Pm (0001)/AlInAs2 (100) [zincblende (110)], lattice match 2 by ML-r²SCAN+rVV10 with HSE06 band edges (remark: this method failed a lab check; 4f levels left out) → electron barrier 0.48 eV